{"compound": "AgMgInS3", "space_group": "Cm", "method": "ML-r2SCAN+rVV10 and r2SCAN", "maximum longitudinal piezoelectric coefficient d33* [pC/N]": 9.0}